Surrogate-model predictions

With ML-estimated r2SCAN+rVV10, we obtain for V(110) on TaN-ended Ta2N(10−11) (ε-Fe2N structure) (remark: this method has passed no lab check, and failed one on pairs that react) a work of separation of 4.22 J/m².

With ML-estimated r2SCAN+rVV10, we obtain for Nb(110) covered by ZrW2(110) a work of separation of 4.58 J/m².

Calculations on TiO2(110) (P42/mnm) covered by Hf(10-11) with ML-estimated r2SCAN+rVV10 (remark: this method failed a lab check: work of separation) yield a work of separation of 3.45 J/m².

Calculations on TiO2(112) (I41/amd) covered by IrGe(001) with ML-estimated r2SCAN+rVV10 (remark: this method failed a lab check: work of separation) yield a work of separation of 0.85 J/m².

Calculations on WTe2(001) covered by Mg(10-10) with ML-estimated r2SCAN+rVV10 yield a work of separation of 0.57 J/m².

Calculations on LuRh2(100) covered by TiSi2(021) (Cmcm) with ML-estimated r2SCAN+rVV10 yield a work of separation of 3.96 J/m².

With ML-estimated r2SCAN+rVV10, we obtain for a Co(0001)/Y-terminated aluminium diboride-structured YB2(11−21) stack (remark: this method has passed no lab check, and failed one on pairs that react) a work of separation of 2.34 J/m².

Calculations on cubic C(110) covered by Co2Si(001) with ML-estimated r2SCAN+rVV10 (remark: this method failed a lab check: work of separation) yield a work of separation of 4.59 J/m².

Calculations on monoclinic BiVO4(11-1) covered by Se(10-10) with ML-estimated r2SCAN+rVV10 yield a work of separation of 0.32 J/m².

Calculations on cubic ZnS(111)B covered by GeSb2Te4(0001) with ML-estimated r2SCAN+rVV10 yield a work of separation of 0.37 J/m².

With ML-estimated r2SCAN+rVV10, we obtain for CuInSe2(110) covered by KSmS2(10-14) a work of separation of 0.54 J/m².

With ML-estimated r2SCAN+rVV10, we obtain for Pm-3m TmIn3(110) on P63/mmc Ru2B3(10-11) a work of separation of 2.9 J/m².

Calculations on P6/mmm AlB2(0001) on Fm-3m NaCl(100) with ML-estimated r2SCAN+rVV10 (remark: this method failed a lab check: work of separation) yield a work of separation of 0.31 J/m².

With ML-estimated r2SCAN+rVV10, we obtain for C2/c GdNbO4(010) on Cmcm AgCuS(001) a work of separation of 0.59 J/m².

With ML-estimated r2SCAN+rVV10, we obtain for P63/mmc Ti2GaN(0001) on Im-3m Na(110) a work of separation of 1.65 J/m².

With ML-estimated r2SCAN+rVV10, we obtain for NbAs(103) covered by MoC(10-10) a work of separation of 2.4 J/m².

Calculations on TiGa3(001) covered by Ni3Sn4(100) with ML-estimated r2SCAN+rVV10 yield a work of separation of 2.79 J/m².

Calculations on Ta3B2(111) covered by Ag2F(10-10) with ML-estimated r2SCAN+rVV10 yield a work of separation of 3.49 J/m².

Calculations on Pb2ZrTiO6(110) [perovskite (100)] covered by SrSnO3(010) with ML-estimated r2SCAN+rVV10 yield a work of separation of 2.82 J/m².

Calculations on Fd-3m LaNi2(111) on Pm-3m LaZn(110) with ML-estimated r2SCAN+rVV10 yield a work of separation of 1.8 J/m².

With ML-estimated r2SCAN+rVV10, we obtain for AuSn(10-11) covered by MgAg(100) a work of separation of 2.16 J/m².

With ML-estimated r2SCAN+rVV10, we obtain for Si(100) covered by MoB(001) (remark: this method failed a lab check: work of separation) a work of separation of 2.73 J/m².

With ML-estimated r2SCAN+rVV10, we obtain for ZrSiO4(110) covered by KHgF3(100) a work of separation of 1.82 J/m².

With ML-estimated r2SCAN+rVV10, we obtain for Th3Sb4(110) covered by ThTe(110) (remark: this method failed a lab check: work of separation) a work of separation of 1.36 J/m².

With ML-estimated r2SCAN+rVV10, we obtain for NaLuS2(10-14) covered by Rb2Se3(110) a work of separation of 0.39 J/m².

With ML-estimated r2SCAN+rVV10, we obtain for P63/mmc AlTi4N3(0001) on Pm-3m Sr3SnO(100) a work of separation of 2.09 J/m².

Calculations on R-3m NiCl2(0001) on P42/nmc HfO2(101) with ML-estimated r2SCAN+rVV10 yield a work of separation of 0.39 J/m².

Calculations on Xe(111) covered by Au(111) with ML-estimated r2SCAN+rVV10 (remark: this method failed a lab check: work of separation) yield a work of separation of 0.29 J/m².

With ML-estimated r2SCAN+rVV10, we obtain for a Nb(110)/B-type pentoxide-structured Ta2O5(111) stack (remark: this method failed a lab check: a work of adhesion's change between two substrates) a work of separation of 2.14 J/m².

Calculations on a CoAl(110)/orthorhombic perovskite-structured CaTiO3(100) stack with ML-estimated r2SCAN+rVV10 (remark: this method failed a lab check: a work of adhesion's change between two substrates) yield a work of separation of 1.07 J/m².

Calculations on I41md NbP(103) on Fm-3m Au(111) with ML-estimated r2SCAN+rVV10 yield a work of separation of 1.96 J/m².

With ML-estimated r2SCAN+rVV10, we obtain for Fm-3m PrN(100) on P-3c1 Mg4Nb2O9(0001) a work of separation of 1.25 J/m².